Compound & Symmetry & Functional & Surface energy [J/m²] \\
\hline
RbAgSe4 (1 1 1) surface & P4/nbm & ML-r2SCAN+rVV10 & 0.32 \\
Zr3SiO8 (1 0 -1) surface & P2/m & ML-r²SCAN & 1.10 \\
ZrTaC2 (0001) surface & R-3m & ML-LDA & 3.71 \\
SrCaGe4 (0 1 1) surface & Immm & ML-r²SCAN & 0.54 \\